Values estimated by a neural network:

Calculations on Mg₃Cu₂₁Si₈ [Pbam, no. 55] with ML-DFT-r2SCAN yield a resistivity ρ at 300 K of 18.8 uOhm cm.